Estimates for ideal, clean interfaces

ML-predicted r2SCAN+rVV10 gives Pnma Cr3C(011) on P63/mmc NiSb(10-10) a work of separation per unit area of 3.05 J/m².
ML-predicted r2SCAN+rVV10 predicts that a Hf5Te4(110)/Ca2Sn(001) stack (remark: this method failed a lab check: work of separation) has a work of separation per unit area of 0.82 J/m².